Estimates for ideal, clean interfaces

| crystal | functional | remark | work of separation [J/m²] |
|---|---|---|---|
| AgAlO₂(101̄0)/MgWO₄(110) stack | ML-estimated r²SCAN+rVV10 | - | 0.91 |
| TiIr₃(100)/PdHg(111) stack | ML-estimated r²SCAN+rVV10 | - | 3.64 |
| Sc₂C(0001)/Na₂O(111) stack | ML-estimated r²SCAN+rVV10 | this method failed a lab check: work of separation | 0.49 |
| Ir₃Si₄(100)/BaO(100) stack | ML-estimated r²SCAN+rVV10 | this method failed a lab check: work of separation | 1.23 |
| interface between TiN(001) and RuO₂(110) (rutile structure) | ML-estimated r²SCAN+rVV10 | this method has passed no lab check, and failed one on pairs that react | 2.69 |
| Tm(101̄0)/tetragonal BaTiO₃(110) stack | ML-estimated r²SCAN+rVV10 | this method failed a lab check: work of separation | 2.7 |
| LaCd(100)/TaP(001) stack | ML-estimated r²SCAN+rVV10 | - | 2.94 |
| Mo₅Si₃(100)/RhSi(110) stack | ML-estimated r²SCAN+rVV10 | - | 3.87 |
| Pnma GdScO3(100) on Pnnm PtO2(100) | ML-estimated r²SCAN+rVV10 | - | 2.81 |
| TiTe₂(0001)/hexagonal Co(101̄0) stack | ML-estimated r²SCAN+rVV10 | - | 1.26 |
| Ir₃Ge₇(100)/NbSe₂(0001) stack | ML-estimated r²SCAN+rVV10 | - | 0.99 |
| Cr(100)/TaP(001) stack | ML-estimated r²SCAN+rVV10 | - | 3.81 |